Output of a DFT surrogate (not calculations):

ML-r²SCAN with HSE06 band edges gives a RuAl/AlAs(110) Schottky junction (remark: this method failed a lab check) an n-type Schottky barrier height of 0.94 eV.